Values estimated by a neural network.

formula & symmetry & theory & remark & r2SCAN+SOC band gap [eV] \\
\hline
TaTeI3 & C2/c & ML-r²SCAN with spin–orbit coupling & - & 0.89 \\
cesium plutonium bromide Cs2PuBr8 & C2/m & ML-r²SCAN with spin–orbit coupling & - & 0.76 \\
barium calcium molybdenum nitride Ba3Ca3Mo2N8 & P2_12_12_1 & ML-r²SCAN with spin–orbit coupling & - & 2.58 \\
rubidium aluminum selenide RbAlSe2 & Fddd & ML-r²SCAN with spin–orbit coupling & - & 3.36 \\
C10H6N2P3 & P21 & ML-r²SCAN with spin–orbit coupling & - & 2.04 \\
NaSbH2 & C2/c & ML-r²SCAN with spin–orbit coupling & - & 1.21 \\
AlCu7Ge2P14Se8 & P2_1 & ML-r²SCAN with spin–orbit coupling & - & 0.99 \\
Sr4PS2F & I4/mmm & ML-r²SCAN with spin–orbit coupling & - & 1.58 \\
lithium magnesium hafnium selenide Li2MgHfSe4 & P2/m & ML-r²SCAN with spin–orbit coupling & - & 0.90 \\
barium lead tin oxide Ba4PbSn3O12 & P-1 & ML-r²SCAN with spin–orbit coupling & - & 1.05 \\
Y2MgPdO6 & P21/c & ML-r²SCAN with spin–orbit coupling & - & 2.21 \\
Ba4GeSe6 & Cc & ML-r²SCAN with spin–orbit coupling & - & 1.86 \\
strontium calcium sulfide SrCaS2 & P4/mmm & ML-r²SCAN with spin–orbit coupling & - & 2.81 \\
Pt3Te2Se7Br10 & R3 & ML-r²SCAN with spin–orbit coupling & - & 1.13 \\
PmPrCuSe2S2 & P21/c & ML-r²SCAN with spin–orbit coupling & 4f levels left out & 0.65 \\
Zr2N2Te & Immm & ML-r²SCAN with spin–orbit coupling & - & 0.85 \\
Ra3Bi4OsSe2O21 & P1 & ML-r²SCAN with spin–orbit coupling & - & 0.84 \\
magnesium chromium nitride Mg3CrN4 & Pbca & ML-r²SCAN with spin–orbit coupling & - & 1.89 \\
PaHF6 & P-1 & ML-r²SCAN with spin–orbit coupling & - & 4.26 \\
rubidium thallium bromide RbTl5Br6 & C2/m & ML-r²SCAN with spin–orbit coupling & - & 2.64 \\
potassium silver hafnium selenide KAgHfSe3 & Pnnm & ML-r²SCAN with spin–orbit coupling & - & 0.94 \\
Cs3NpO2(SeO4)2 & P2/c & ML-r²SCAN with spin–orbit coupling & - & 1.70 \\
rubidium gadolinium actinium selenide Rb3Gd2AcSe6 & C2/m & ML-r²SCAN with spin–orbit coupling & - & 2.41 \\
Cs2LiPSe4 & Fddd & ML-r²SCAN with spin–orbit coupling & - & 2.06 \\